Estimates for ideal, clean interfaces

estimated r2SCAN+rVV10 gives Cu2SnTe3(101)/LuS(100) a work of separation of 0.89 J/m². estimated r2SCAN+rVV10 predicts that PtS2(0001)/LuVO4(100) has a work of separation of 0.37 J/m². estimated r2SCAN+rVV10 predicts that Sb(0001)/MoB2(10-14) has a work of separation of 1.2 J/m². estimated r2SCAN+rVV10 predicts that Os(10-10)/Cr3C(010) has a work of separation of 7.6 J/m². estimated r2SCAN+rVV10 predicts that Mo(110)/MgB2(10-10) has a work of separation of 5.23 J/m². estimated r2SCAN+rVV10 predicts that YGe3(010)/Te(10-10) (remark: this method failed a lab check: work of separation) has a work of separation of 1.81 J/m². estimated r2SCAN+rVV10 predicts that Lu2Si2O7(110)/BP(110) has a work of separation of 0.78 J/m². estimated r2SCAN+rVV10 gives NaRhO2(0001)/Si(110) a work of separation of 0.92 J/m². estimated r2SCAN+rVV10 gives Ti(10-11)/Ni3C(10-14) a work of separation of 5.67 J/m². estimated r2SCAN+rVV10 predicts that the Ce(001)/Si3N4(10−10) (α-silicon nitride type) interface (remark: this method failed its lab check) has a work of separation of 3.2 J/m². estimated r2SCAN+rVV10 gives Ti2Se(110)/PrHg(110) a work of separation of 2.25 J/m². estimated r2SCAN+rVV10 gives Cs2TeBr6(100)/CaTiO3(010) a work of separation of 0.24 J/m². estimated r2SCAN+rVV10 predicts that MoGe2(001)/CoSi(110) has a work of separation of 3.62 J/m². estimated r2SCAN+rVV10 gives cubic ZrO2(111)/Cu3AsS4(010) a work of separation of 0.67 J/m². estimated r2SCAN+rVV10 predicts that V2O5(001)/TcP3(100) has a work of separation of 0.8 J/m². estimated r2SCAN+rVV10 gives Cmcm ScGe(111) on P6/mmm ZrB2(0001) a work of separation of 3.33 J/m². estimated r2SCAN+rVV10 predicts that Ta2AlC(0001)/TiIr3(110) has a work of separation of 6.53 J/m². estimated r2SCAN+rVV10 gives I4/mcm Ta2Si(101) on I-42m Ag2ZnSnS4(110) (remark: this method failed a lab check: work of separation) a work of separation of 2.51 J/m². estimated r2SCAN+rVV10 gives the Ta(110)/ilmenite-type MgTiO3(10−14) interface (remark: this method failed a lab check: a work of adhesion's change between two substrates) a work of separation of 1.98 J/m². estimated r2SCAN+rVV10 gives Pm-3m NdCd(110) on R-3m RbNdSe2(0001) (remark: this method failed a lab check: work of separation) a work of separation of 0.27 J/m². estimated r2SCAN+rVV10 gives the Hf(0001)/orthorhombic perovskite-type NaTaO3(010) interface (remark: this method failed a lab check: a work of adhesion's change between two substrates) a work of separation of 1.36 J/m². estimated r2SCAN+rVV10 predicts that Im-3m Nb(110) on Fm-3m YB12(111) has a work of separation of 7 J/m². estimated r2SCAN+rVV10 gives the Pt(111)/Nb-terminated 211 MAX-type Nb2AlC(0001) interface (remark: this method has passed no lab check, and failed one on pairs that react) a work of separation of 6.05 J/m². estimated r2SCAN+rVV10 gives RbNdSe2(10-14)/MgSe2(110) a work of separation of 0.55 J/m². estimated r2SCAN+rVV10 gives Au(100)/Pb2ZrTiO6(110) [perovskite (100)] (remark: this method failed a lab check: work of separation) a work of separation of 1.03 J/m². estimated r2SCAN+rVV10 gives Pb(001) on TiO2(101) (rutile structure) (remark: this method failed a lab check: a work of adhesion's change between two substrates) a work of separation of 0.47 J/m². estimated r2SCAN+rVV10 predicts that Cmcm ZrSi2(001) on Fm-3m LaS(100) has a work of separation of 1.43 J/m². estimated r2SCAN+rVV10 predicts that SrO(100)/Si3Ge(110) [diamond structure (100)] has a work of separation of 0.92 J/m². estimated r2SCAN+rVV10 predicts that Y2BiO2(103)/cubic CuI(110) (remark: this method failed a lab check: work of separation) has a work of separation of 0.64 J/m². estimated r2SCAN+rVV10 gives Cr5B3(101)/Ni(100) a work of separation of 5.18 J/m². estimated r2SCAN+rVV10 gives the Cd(0001)/SiC(11−20) (4H type) interface (remark: this method failed its lab check) a work of separation of 1.41 J/m². estimated r2SCAN+rVV10 predicts that Rb2PtS2(001)/AgTaF6(001) has a work of separation of 0.97 J/m².